| formula | space group | theory | E_form [eV/atom] |
|---|---|---|---|
| Tm8SiN6 | No. 225 | ML-r2SCAN meta-GGA | -1.68 |
| Sc3SeS2 | No. 164 | ML-r2SCAN meta-GGA | -1.99 |
| C10H10Se4S2 | P-1 | ML-r2SCAN+rVV10 | 0.03 |
| Nb-Ni-Zn compound NbNi3Zn2 | No. 123 | ML-r2SCAN meta-GGA | -0.23 |
| HgZnCl4 | I222 | ML-HSE06+D3 | -1.01 |
| NbVPd | P-1 | ML-r2SCAN meta-GGA | -0.17 |
| Mg3Se2O6I2 | No. 2 | ML-r2SCAN+U | -1.75 |
| BiPbO2F | No. 156 | ML-r2SCAN+rVV10 | -1.67 |
| Ta-Cr-Ru compound Ta6CrRu | No. 139 | ML-r2SCAN meta-GGA | -0.14 |
| La-Y-Hf-Pd compound La3YHfPd38 | No. 225 | ML-r2SCAN meta-GGA | -0.41 |
| Sc-Zn-Ni compound Sc3ZnNi2 | No. 6 | ML-r2SCAN meta-GGA | -0.39 |
| Ca9Zn3SiSn2O18 | No. 136 | ML-r2SCAN meta-GGA | -2.68 |